Formula, Space group, Case, Theory, Percentage share of four-phonon interactions in the scattering of heat-conducting phonons
WGeS₄, Cmc2₁, at 300 K, ML-r2SCAN+rVV10, 5.36
Li₂Al₃PSe₈, I4̄, at 300 K, ML-r2SCAN+rVV10, 11.5
Gd₂SiO₄(CN₂), P1̄, at 300 K, ML-DFT-r2SCAN, 16.2
Be2Zn4CdHgTe8, P-1, at 300 K, ML-r2SCAN+rVV10, 18.2
ZrSnTe₄, Cmc2₁, at 300 K, ML-r2SCAN+rVV10, 6.6
AgGaSe₂, P4₂/m, at 300 K, ML-r2SCAN+rVV10, 25.5
RbAuF₄, I4/mcm, at 300 K, ML-DFT-r2SCAN, 30.6
CdIn2Se4, P-42m, at 300 K, ML-r2SCAN+rVV10, 14.5